These calculated values have been blurred a little, so none is exact

monoclinic HfO2, Si substituting for Hf immediately neighbouring the Lu-on-Hf substitution; approximate HSE06 (remark: some electrons of Lu_Hf–Si_Hf(-2) may be the host's own); transition level above valence band (-1/-2): 5.18 eV